Machine-learning estimates for known or invented materials.

ML-r²SCAN gives Cu6CoCaSi2Ge in P21/m, #11 a bulk modulus K of 123 GPa.

ML-r2SCAN with HSE06 band edges gives Sn on Bi's site in BiGaIr2S6 in P21/m (in the growth that favours it most) (remark: further charges may be stable) a midgap formation energy of 0.1 eV.

ML-r2SCAN+rVV10 predicts that CaAgNaCl4 in Pna21, #33 has a hole effective mass mp* of 4 m0.

ML-RPBE gives GaCu (110) in P4/mmm, #123 a CO adsorption energy (RPBE) of -0.3 eV.